# Values estimated by a neural network for known or invented materials

With ML-DFT-r2SCAN, we obtain for Ga5SiSn6 [#223] a Debye velocity of 1.67 km/s.
Calculations on CaYHf4N7 [#186] with ML-DFT-r2SCAN yield a Debye velocity of 3.63 km/s.
With ML-r2SCAN+rVV10, we obtain for MnSbS2Cl [#12] a Debye velocity of 2.81 km/s.
With ML-DFT-r2SCAN, we obtain for URu2Pt [#123] a Debye velocity of 2.89 km/s.
Calculations on CaBaF [I4/mmm] with ML-r2SCAN+rVV10 yield a Debye velocity of 2.13 km/s.
With ML-DFT-r2SCAN, we obtain for Ca7Zn16Sn7PtAu7 [I4mm] a Debye velocity of 1.94 km/s.
Calculations on Pd2TiAl [#225] with ML-DFT-r2SCAN yield a Debye velocity of 2.26 km/s.
Calculations on AgGaTeSe [#160] with ML-r2SCAN+rVV10 yield a Debye velocity of 1.64 km/s.
Calculations on Mn2NiAsO6 [#15] with ML-r2SCAN+U yield a Debye velocity of 4.04 km/s.
Calculations on SrZr2Zn3Ga3 [#225] with ML-DFT-r2SCAN yield a Debye velocity of 2.94 km/s.
Calculations on NaS2 [Pnnm] with ML-DFT-r2SCAN yield a Debye velocity of 2.47 km/s.
Calculations on Ba7Mg5Al6Se7O42 [#143] with ML-DFT-r2SCAN yield a Debye velocity of 3.78 km/s.
With ML-r2SCAN+U, we obtain for Ac2Ge3O9 [#2] a Debye velocity of 2.78 km/s.
With ML-DFT-r2SCAN, we obtain for FrK4H5 [#12] a Debye velocity of 2.06 km/s.
With ML-DFT-r2SCAN, we obtain for Ba4ZrTiO8 [#55] a Debye velocity of 3.27 km/s.
Calculations on Sc2Mn3Fe5Rh10 [#225] with ML-DFT-r2SCAN yield a Debye velocity of 3.47 km/s.